Estimates, from a fitted model

# ML-estimated static dielectric constant; ML-estimated band-gap energy [electron-volts]; ML-estimated Debye temperature [K]
RhOF: 9.9 1.84 400
B₂Te₃: 9.7 1.58 190
Rh4Tb1.88Y0.12O9: 13.4 1.70 420
HfMgTb₂O₆: 19.0 5.63 460
ZnGd₂O₄ [No. 139]: 16.7 4.49 380
Ba₀.₉₈Sr₀.₀₂O: 51 4.25 290
WAgLiO₄: 10.4 3.34 240
Pt₂ZnCa₇O₁₂: 13.3 2.74 430
Bi0.7Sm0.3VO4: 27.1 2.61 320
PbSn₀.₄₆Ti₀.₅₄O₃: 782 3.25 310
Ta₃NaSr₄O₁₂ [No. 186]: 36.2 4.57 400
Tl₃PrCa₄O₁₀ [No. 8]: 17.7 2.64 340
VZnNaO₄: 8.1 3.05 400
Zn₂Ba₂O₂SeS [No. 156]: 11.6 3.15 270
BaHf₀.₉₇Zr₀.₀₃O₃: 37.4 5.23 490
NdSiTaO₆ [No. 62]: 25.1 4.53 460